ML estimates for materials that may not exist (not first-principles results):

According to an ML model of the study of a defect (r2SCAN, against HSE06's band edges, with one trapped carrier's self-interaction removed), Ge on Mg's site in Mg2GeO4 (space group P4322) (remark: further charges may be stable) has an E_form (mid-gap Fermi level, growth conditions favoring the defect) of -0.2 eV. At the ML-r2SCAN with HSE06 band edges level, P on the Si site in Ba2Si3O8 (space group P21) (growth conditions giving the lowest defect formation energy) (remark: further charges may be stable) shows a defect formation energy at mid-gap of 0.3 eV. According to an ML model of the study of a defect (r2SCAN, against HSE06's band edges), interstitial H in Cu2HgSnS4 (space group I-42m) (remark: further charges may be stable) has an E_form (mid-gap Fermi level, growth conditions favoring the defect) of 1.1 eV. According to an ML model of the study of a defect (r2SCAN+rVV10, against HSE06's band edges), the H interstitial in Sb16Se21S3 (space group P-1) (remark: further charges may be stable) has an E_form (mid-gap Fermi level, growth conditions favoring the defect) of 1.0 eV. According to an ML model of the study of a defect (r2SCAN+rVV10, against HSE06's band edges, with one trapped carrier's self-interaction removed), As on the S site in Mg4Te3S (space group Pmm2) (remark: further charges may be stable) has an E_form (mid-gap Fermi level, growth conditions favoring the defect) of 0.5 eV. At the ML-r2SCAN+rVV10 with HSE06 band edges level, Si on the Sb site in GaZn2SbN4 (space group I-4) (growth conditions giving the lowest defect formation energy) (remark: further charges may be stable) shows a defect formation energy at mid-gap of 1.2 eV. According to ML-r2SCAN with HSE06 band edges, P on the Ge site in Ge5Si11 (space group Cm) (growth conditions giving the lowest defect formation energy) (remark: further charges may be stable) has a defect formation energy at mid-gap of 0.4 eV. According to ML-r2SCAN with HSE06 band edges, the Ni interstitial in Zr3BN5 (space group Pnma) (growth conditions giving the lowest defect formation energy) (remark: further charges may be stable) has a defect formation energy at mid-gap of 2.2 eV. At the ML-r2SCAN+rVV10 with HSE06 band edges level, V on In's site in InP (space group P63mc) (in the growth that favours it most) (remark: further charges may be stable) shows a defect formation energy at mid-gap of 1.5 eV. At the ML model of the study of a defect (r2SCAN, against HSE06's band edges, with one trapped carrier's self-interaction removed) level, interstitial H in Bi2Si2O7 (space group C2/m) (remark: further charges may be stable) shows an E_form (mid-gap Fermi level, growth conditions favoring the defect) of 0.4 eV. At the ML-r2SCAN with HSE06 band edges level, Sn on the In site in In2Ba2O5 (space group Ima2) (growth conditions giving the lowest defect formation energy) (remark: further charges may be stable) shows a defect formation energy at mid-gap of -0.4 eV. At the ML-r2SCAN with HSE06 band edges level, a Ga-on-Zr antisite defect in ZrGa6ZnCu16B8S32 (space group C2) (growth conditions giving the lowest defect formation energy) (remark: further charges may be stable) shows a defect formation energy at mid-gap of -0.1 eV. According to ML-r2SCAN with HSE06 band edges, In on the Ru site in RuYCaSrO6 (space group Pc) (growth conditions giving the lowest defect formation energy) (remark: further charges may be stable) has a defect formation energy at mid-gap of 1.3 eV. At the ML-r2SCAN with HSE06 band edges level, Mg on the Cd site in SnCd2SiP4 (space group I-4) (growth conditions giving the lowest defect formation energy) (remark: further charges may be stable) shows a defect formation energy at mid-gap of 0.1 eV. According to ML-r2SCAN with HSE06 band edges, Pd on the Ge site in SnCa15Ge16O48 (space group Cm) (growth conditions giving the lowest defect formation energy) (remark: further charges may be stable) has a defect formation energy at mid-gap of 0.3 eV. At the ML-r2SCAN with HSE06 band edges level, a native O interstitial in GeN2S2O8F6 (space group C2/m) (growth conditions giving the lowest defect formation energy) (remark: further charges may be stable) shows a defect formation energy at mid-gap of 2.3 eV.